Every entry in this file is a machine-learned estimate of what the listed functional would return, not a calculated or measured result. Some random noise has been added.

Density functional theory with ML-estimated hybrid DFT (HSE06) puts the binding energy of the added interstitial for one platinum atom in an interstitial position added to a single TeV defect in germanium (remark: all defects neutral) at about 3.5 eV.
For interstitial vanadium at the interface that SiGe(001) forms with ZrSi2 (remark: an idealized interface), we find the ML-estimated DFT (r2SCAN) interfacial segregation energy (energy at the preferred interface site, taking the semiconductor interior as zero) to be about -2.0 eV.
Checked the ML-estimated hybrid DFT (HSE06) overall cluster binding energy (all species neutral, positive when more stable than the fully separated parts) for a dopant-vacancy complex of composition In3AlV in Si-I and got 6.4 eV.
Based on ML-estimated r²SCAN+rVV10, the relaxed work of separation (cost per unit area of detaching the film, with the impurity on the more favourable face) for the Ag(111)/Hf-terminated HfB2(0001) (aluminium diboride structure) junction incorporating 3/4 ML of carbon (remark: this method has passed no lab check, and failed one on pairs that react) is estimated at about 1.8 J/m^2.
Note on tellurium substituting for Si at an interface site in the TiN/Si(001) stack (remark: an idealized interface): segregation energy (best interface site versus semiconductor bulk, negative values favour pile-up) with ML-estimated DFT (r2SCAN) is -2.8 eV.
For reference, the ML-estimated DFT (r2SCAN) impurity-modified work of separation for Co(0001) on PdCoO2(01-12) (delafossite structure) with an amount of hydrogen equivalent to 0.38 ML trapped beneath the film (remark: not checked against measurements) is about 2.1 J/m^2.
Q: What is the ML-estimated hybrid DFT (HSE06) overall binding energy for a vacant site bordered by three Be and one Zn in substitutional positions in α-germanium (remark: all defects neutral)? A: 2.8 eV.
The binding energy (positive if they attract) (between neutral defects) obtained with ML-estimated hybrid DFT (HSE06) for hydrogen at an interstitial site adjacent to a palladium atom occupying a boron lattice site in h-boron nitride (P6₃/mmc) is about 3.0 eV.
For the phosphorus-on-Si substitution at the interface of a-Zr0.6Tm0.4O1.54N0.17 on Si(001) (remark: an idealized interface; a learned potential made the glass), the ML-estimated DFT (r2SCAN) interface segregation energy is about -1.2 eV.
For the E_b for neutral pair from neutral constituents (energy released on pairing) of the complex formed by the carbon interstitial and a lithium atom occupying a silicon lattice site in zincblende SiGe (F-43m, ordered alloy), ML-estimated hybrid DFT (HSE06) yields about 2.2 eV.
Density functional theory with ML-estimated hybrid DFT (HSE06) puts the E_bind for neutral pair from neutral constituents (positive = bound) for a silver-on-silicon substitution neighboring an aluminum-on-germanium substitution in zinc blende SiGe (ordered alloy) at 0.31 eV.
Estimated dopant segregation energy (positive if the dopant prefers the semiconductor interior to every interface site) for sodium at an interstitial site at the Si(001) face beneath a layer of Cu (fcc) (remark: an idealized interface) (ML-estimated DFT (r2SCAN)): -1.6 eV.
ML-estimated DFT (r2SCAN) work of separation for ZnO(10-10) (wurtzite structure) covered first with 1.1e15 atoms/cm² of chromium and then with Sb(0001) (remark: not checked against measurements): 1.3 J/m^2.
If you need the dopant segregation energy (best interface site relative to the semiconductor interior, negative if the interface is preferred) for Bi (arsenic type) on Si(001) with the Ge_Si substitutional defect at the interface (remark: an idealized interface), ML-estimated DFT (r2SCAN) gives 0.0 eV.
If you need the neutral-interstitial binding energy for an interstitial manganese atom attached to a vacant site bordered by two Al in substitutional positions in diamond cubic Si (Fd-3m), ML-estimated hybrid DFT (HSE06) gives about 2.6 eV.
When Te on Ge's site next to interstitial Zn in diamond-cubic Ge (Fd-3m) is treated with ML-estimated hybrid DFT (HSE06), the complex binding energy (> 0 is attractive) for neutral defects is 0.38 eV.
With ML-estimated hybrid DFT (HSE06), the association energy (isolated defects minus complex) for neutral pair from neutral constituents for a substitutional Mn atom next to a substitutional Sn atom (Mn$_{Ge}$–Sn$_{Ge}$) in α-germanium is 0.19 eV.
The complex binding energy for neutral pair from neutral constituents (energy cost of separating the pair) obtained with ML-estimated hybrid DFT (HSE06) for the Na interstitial next to the Au interstitial in cubic BAs (#216) is about 2.2 eV.
